Np0.04Pu0.96Al3 — ML-estimated volume per atom V₀: 19.08 Å^3